Estimated by a model fitted to DFT

Q: What does surrogate r²SCAN+rVV10 give for TbMg(100) on a PbSb<sub>2</sub>O<sub>6</sub>(10-12) substrate (remark: this method failed a lab check: work of separation)?
A: The ideal work of separation is 4.3 J/m2.

Q: What does surrogate r²SCAN+rVV10 give for Cmcm ScGe2(021) on C2/m CuAl(10-1)?
A: The ideal work of separation is 2.1 J/m2.

Task: estimate the surrogate r²SCAN+rVV10 result for Fe(100) on a LaMg<sub>3</sub>(100) substrate.
Answer: ideal work of separation 2.7 J/m2

Task: estimate the surrogate r²SCAN+rVV10 result for LaGa<sub>2</sub>(0001) on a BaCu<sub>2</sub>O<sub>2</sub>(100) substrate (remark: this method failed a lab check: work of separation).
Answer: ideal work of separation 1.6 J/m2

Task: estimate the surrogate r²SCAN+rVV10 result for Pm-3m LiTl(110) on P21/c As2S3(010) (remark: this method failed a lab check: work of separation).
Answer: ideal work of separation 0.7 J/m2

Q: What does surrogate r²SCAN+rVV10 give for RuAl(110) deposited on LaInO<sub>3</sub>(001) (remark: this method failed a lab check: a work of adhesion's change between two substrates)?
A: The ideal work of separation is 2.2 J/m2.

Q: What does surrogate r²SCAN+rVV10 give for Ba<sub>2</sub>MgWO<sub>6</sub>(110) on a RbLuO<sub>2</sub>(0001) substrate?
A: The ideal work of separation is 0.4 J/m2.

Q: What does surrogate r²SCAN+rVV10 give for Pnma CaSnO3(010) on I4/mmm Rb2HgO2(001)?
A: The ideal work of separation is 1.5 J/m2.

Task: estimate the surrogate r²SCAN+rVV10 result for ZrNi<sub>3</sub>(10-10) on an YSb(100) substrate.
Answer: ideal work of separation 2.4 J/m2

Task: estimate the surrogate r²SCAN+rVV10 result for Sb(0001) on MoO2(100) (tugarinovite structure) (remark: this method has passed no lab check, and failed one on pairs that react).
Answer: ideal work of separation 0.5 J/m2

Task: estimate the surrogate r²SCAN+rVV10 result for P21/c NdS2(100) on F-43m SiC(100).
Answer: ideal work of separation 2.2 J/m2

Q: What does surrogate r²SCAN+rVV10 give for Fm-3m HfC(100) on I4/mmm Rb2CaH4(001) (remark: this method failed a lab check: work of separation)?
A: The ideal work of separation is 0.5 J/m2.

Q: What does surrogate r²SCAN+rVV10 give for Fd-3m NdPt2(111) on Fm-3m Li3Sb(111) (remark: this method failed a lab check: work of separation)?
A: The ideal work of separation is 1.8 J/m2.

Q: What does surrogate r²SCAN+rVV10 give for LiPb(10-11) on a TbMg(100) substrate?
A: The ideal work of separation is 2 J/m2.

Q: What does surrogate r²SCAN+rVV10 give for La<sub>2</sub>BiO<sub>2</sub>(101) on a WSi<sub>2</sub>(001) substrate?
A: The ideal work of separation is 1.7 J/m2.

Q: What does surrogate r²SCAN+rVV10 give for SrIn<sub>2</sub>O<sub>4</sub>(100) on a WSe<sub>2</sub>(0001) substrate?
A: The ideal work of separation is 0.4 J/m2.

Q: What does surrogate r²SCAN+rVV10 give for Zn(0001) on B-ended ZrB2(0001) (aluminium diboride structure) (remark: this method has passed no lab check, and failed one on pairs that react)?
A: The ideal work of separation is 2.6 J/m2.

Task: estimate the surrogate r²SCAN+rVV10 result for P41212 TeO2(101) on Cmce Ba5Sb4(100).
Answer: ideal work of separation 1.1 J/m2

Q: What does surrogate r²SCAN+rVV10 give for Nb(100) on an AgAlSe<sub>2</sub>(101) substrate (remark: this method failed a lab check: work of separation)?
A: The ideal work of separation is 2.6 J/m2.

Task: estimate the surrogate r²SCAN+rVV10 result for I4/mmm TiAl3(001) on Pm-3m SrZrO3(100) (remark: this method failed a lab check: work of separation).
Answer: ideal work of separation 1.5 J/m2

Q: What does surrogate r²SCAN+rVV10 give for GeAsSe(001) on a Bi<sub>2</sub>Sn<sub>2</sub>O<sub>7</sub>(110) substrate?
A: The ideal work of separation is 0.2 J/m2.

Q: What does surrogate r²SCAN+rVV10 give for Fm-3m ZrO2(111) on I-42d ZnGeAs2(110)?
A: The ideal work of separation is 0.6 J/m2.

Q: What does surrogate r²SCAN+rVV10 give for P63/mmc Zn(0001) on R-3m RbYS2(10-11) (remark: this method failed a lab check: work of separation)?
A: The ideal work of separation is 0.4 J/m2.

Task: estimate the surrogate r²SCAN+rVV10 result for Ir<sub>3</sub>Ge<sub>7</sub>(100) on a ThCl<sub>4</sub>(001) substrate (remark: this method failed a lab check: work of separation).
Answer: ideal work of separation 0.5 J/m2